Machine-learning estimates, not calculations

crystal & theory & interface separation energy [J m-2] \\
\hline
C15 HfMo₂(100)/hexagonal Tb(0001) interface & ML-predicted r2SCAN+rVV10 & 3.8 \\